These calculated values have been blurred a little, so none is exact

When the Si–Y complex (Si(Hf)–Y(Hf)) in baddeleyite-type HfO2 is calculated with approximate DFT-HSE06, the transition level above valence band (0/-1) is 1.17 eV.
We ran approximate DFT-r2SCAN on vanadium migration by the vacancy mechanism in TaN [P-6m2] (WC-type, on Ta's site, paired with a vacancy of Ta) and found that its migration barrier (within the (0 0 1) plane) is 3.25 eV.
We ran approximate DFT-HSE06 on Cl on S's site next to a vacancy of S in zinc-blende ZnS [F-43m] (remark: the host may rearrange around Cl_S–v_S(0)) and found that its binding energy (positive if they attract) (between neutral defects) is 0.92 eV.
We ran approximate DFT-HSE06 on Si-vacancy-assisted migration of Si-site In in diamond-cubic Si (q = -1) (remark: In r2SCAN, at the lowest form, the triplet lies only +0.02 eV from the closed shell before it relaxes, and it has a path only in the smaller cell) and found that its migration barrier (in all three dimensions) is 2.56 eV.
We ran approximate DFT-r2SCAN on diffusion of interstitial Ta in β-Ga2O3 (q = +5) (remark: In r2SCAN a form with the displaced host atom further from the guest, or the host further rearranged, lies up to 0.3 eV below the lowest compact form; The r2SCAN search in 240 sites also met a path whose top is at only about 1.6 eV) and found that its migration barrier (along [0 1 0]) is 1.81 eV.
When diffusion of interstitial Zr in wurtzite AlN (q = +2) is calculated with approximate DFT-HSE06, the migration barrier (within the (0 0 1) plane) is 2.18 eV.
When the S–Te complex (S(As)–Te(As)) in zinc-blende GaAs is calculated with approximate DFT-HSE06, the binding energy (positive if they attract) (S_As(+1) + Te_As(+1) → S_As–Te_As(+2)) is -0.04 eV.
When F on S's site next to P on S's site in 2H-MoS2 [P63/mmc] is calculated with approximate DFT-HSE06, the binding energy (positive if they attract) (between neutral defects) is 1.1 eV.